Machine-learning estimates, not calculations

Formula & Space group & Case & Functional & Remark & Result \\
\hline
hexagonal La2O3 & P-3m1 & one Cl atom in place of a host O atom as a nearest neighbour of In on the La sublattice & surrogate HSE06 & shallow levels aren't counted & +1/-1 thermodynamic level (from VBM) 4.6 eV \\
θ-Al2O3 & C2/m & interstitial Mn immediately neighbouring La at a site normally held by Al & ML-estimated HSE06 & shallow levels aren't counted & +2/+1 thermodynamic level below the CBM 3.75 eV \\
ZrO2 & P21/c & Al_Zr–V_Zr pair in the -5 charge state, monoclinic & ML-estimated HSE06 & - & migration barrier 2.25 eV \\
diamond-cubic Ge & Fd-3m & Cu_i-H_i complex & ML-predicted HSE06 & - & binding energy, neutral complex from neutral partners 1.52 eV \\
zinc-blende GaAs & - & Sr substituting for Ga next to interstitial Li & surrogate HSE06 & - & binding energy (positive if they attract) (Sr_Ga(-1) + Li_i(+1) → Sr_Ga–Li_i(0)) 0.49 eV \\
bulk 2H-WSe2 & - & vanadium diffusing interstitially, doubly positive & ML-estimated hybrid DFT (HSE06) & - & migration barrier 1.52 eV \\
diamond cubic Si & Fd-3m & first-neighbour pair formed by Mn at an interstitial site and Ag occupying one Si site & estimated HSE06 & - & fixed-charge binding energy for Ag_Si(-1) + Mn_i(0) → Ag_Si–Mn_i(-1) 1.85 eV \\
rutile SnO2 & - & first-neighbour pair formed by F on the O sublattice and the Li_i defect & ML-HSE06 & - & binding energy associated with F_O(+1) + Li_i(+1) → F_O–Li_i(+2) -0.34 eV \\
bulk hexagonal BN & - & F on N's site next to Sc on B's site & estimated HSE06 & shallow levels aren't counted & location of ε(0/-1) above the valence band edge 4.72 eV \\
m-HfO2 & - & complex of Mo on the Hf site and Re in place of one Hf atom & estimated HSE06 & shallow levels aren't counted & transition level below conduction band (-1/-2) 0.73 eV \\
alpha-quartz SiO2 & P3221 & nearest-neighbor pair of Zr on the Si site and Lu replacing a Si atom & estimated HSE06 & - & binding energy (positive if they attract) (between neutral defects) 0.37 eV \\
GaSb & - & +2 state of the Ca_Ga-V_Ga pair, zinc-blende & ML-predicted r2SCAN & - & long-range migration barrier 1.8 eV \\
β-Ga2O3 & C2/m & interstitial Cu next to interstitial O & ML-HSE06 & shallow levels aren't counted & location of ε(+3/+2) above the valence band edge 0.65 eV \\
Si3N4 & P63/m & vacancy-mediated Se diffusion, β-phase, on N's site, paired with a vacancy of N, charge -2 & surrogate r2SCAN & - & migration barrier 4.97 eV \\
zinc-blende SiGe & - & V_Ge defect directly beside Zn at a site normally held by Ge, an ordered alloy & surrogate HSE06 & - & charge-conserving binding energy for Zn_Ge(-2) + v_Ge(-1) → Zn_Ge–v_Ge(-3) 0.06 eV \\
Hf0.5Zr0.5O2 in hafnia's polar orthorhombic form, with Hf and Zr in alternate (001) planes & - & 1NN complex of the C_O substitutional defect with substitutional As on the Zr site & surrogate HSE06 & shallow levels aren't counted & transition level below conduction band (+5/+3) 3.08 eV \\